Machine-learning estimates, not calculations

Formula & Space group & Case & Theory & Remark & Result \\
\hline
monoclinic HfO2 & - & vacant Hf site beside Al substituting for Hf & ML-HSE06 & - & binding energy in the neutral charge state 1.17 eV \\
wurtzite AlN & - & vacancy of N next to a vacancy of N & estimated HSE06 & - & binding energy (positive if they attract) (v_N(-1) + v_N(-1) → v_N–v_N(-2)) 0.97 eV \\
α-Al2O3 & - & missing oxygen atom beside tellurium at an oxygen site & ML-estimated HSE06 & shallow levels aren't counted & +3/+2 charge-state transition energy above the VBM 1.16 eV \\
rhombohedral perovskite LaAlO3 & - & Mg_Al-P_O complex & ML-HSE06 & shallow levels aren't counted & ε(0/-1) above the valence band maximum 2.61 eV \\
α-quartz SiO2 & - & B_Si substitution next to substitutional Be on the Si sublattice & ML-predicted HSE06 & shallow levels aren't counted & transition level for -1/-2 relative to the VBM 3.55 eV \\
silicon & - & Ti on Si moving with a neighbouring V_Si carrying total charge 0 & ML-HSE06 & - & migration enthalpy 1.82 eV \\
4H-SiC & P63mc & Cl_C-In_C pair & surrogate HSE06 & shallow levels aren't counted & thermodynamic +3/+2 level above the valence band 0.46 eV \\
monoclinic ZrO2 & - & complex of the H_i defect and W substituting for Zr at nearest-neighbour separation & ML-HSE06 & - & reaction energy gain for W_Zr(0) + H_i(+1) → W_Zr–H_i(+1) 0.22 eV \\
Hf0.5Zr0.5O2 in hafnia's polar orthorhombic form, with Hf and Zr in alternate (001) planes & - & Ge substituting for Hf and the O interstitial side by side & ML-HSE06 & shallow levels aren't counted & (-2/-4) level measured from the valence band maximum 4.38 eV \\
rutile GeO2 & - & Sc substituting for Ge beside Ag in place of one Ge atom & surrogate HSE06 & - & neutral complex dissociation energy 0.89 eV \\
zinc-blende BAs & - & 1NN complex of substitutional Ti on the B site with substitutional Be on the B site & ML-predicted HSE06 & - & complex binding energy with E_F at the valence band's top 0.58 eV \\
rutile TiO2 & P42/mnm, No. 136 & complex of interstitial vanadium and Ti-site As & ML-estimated HSE06 & - & binding energy (positive if they attract) (As_Ti(+1) + vanadium_i(+2) → As_Ti–vanadium_i(+3)) 0.21 eV \\
germanium & - & extra, interstitial F atom beside a B_Ge substitution & ML-predicted HSE06 & shallow levels aren't counted & transition level above valence band (0/-2) 0.58 eV \\
zincite (ZnO) & - & complex of a single Zn interstitial and an interstitial Cl atom at nearest-neighbour separation & surrogate HSE06 & shallow levels aren't counted & thermodynamic +3/+1 level above the valence band 2.2 eV \\
wurtzite GaN & - & substitutional Sn on the Ga site adjacent to the W-on-Ga substitution & ML-predicted HSE06 & shallow levels aren't counted & +2/+1 ionization level above the VBM 2.52 eV \\
β-Si₃N₄ & - & interstitial vanadium diffusion, q = +1 & surrogate DFT-r2SCAN & - & migration barrier 0.6 eV \\
zinc-blende InP & - & single In vacancy as a nearest neighbour of Ag occupying one In site & estimated HSE06 & - & energy released by the reaction Ag_In(0) + v_In(0) → Ag_In–v_In(0) 1.15 eV \\
CdTe & F-43m & Ru on interstitial sites carrying total charge +1, zinc-blende & surrogate r2SCAN & - & migration barrier 0.53 eV \\
MgO & Fm-3m & nearest-neighbor pair of Cd in place of one Mg atom and Cd at a Mg site & surrogate HSE06 & - & complex binding energy, Cd_Mg(0) + Cd_Mg(+1) → Cd_Mg–Cd_Mg(+1) 0.15 eV \\